Output of a DFT surrogate (not calculations)

crystal & method & remark & work of separation [J/m²] \\
\hline
hexagonal molybdenum disulfide (0001) on tetragonal CdZnTe₂(100) [zincblende (110)] & ML-r²SCAN+rVV10 & this method failed a lab check & 0.20 \\